{"compound": "In0.3125Al0.6875As/In0.3125Al0.6875As0.5625Sb0.4375 on GaSb(001)", "method": "ML-HSE06 + SOC", "remark": "this method failed a lab check", "hole barrier from the first layer into the second [eV]": -0.19}
{"compound": "a-Nb₂O₅-TiO₂-SiO₂ (molar ratio 28.2:50:21.8)", "method": "ML-r2SCAN with HSE06's shift", "remark": "a learned potential made the glass; this method failed a lab check", "estimated Tauc gap [eV]": 4.19}
{"compound": "In₀.₁₈₇₅Ga₀.₈₁₂₅As₀.₅₆₂₅P₀.₄₃₇₅/Ge heterojunction on a (001) GaAs substrate", "method": "ML-HSE06 + SOC", "remark": "this method failed a lab check", "electron barrier from the first layer into the second [eV]": -0.07}
{"compound": "LiNb₃O₈", "space_group": "Cmcm", "system": "Mg atom occupying a Li lattice site (Mg_Li), in the growth regime where the defect forms most readily", "method": "ML-r2SCAN with HSE06 band edges", "remark": "further charges may be stable", "formation energy with Fermi level in mid gap [eV]": -1.20}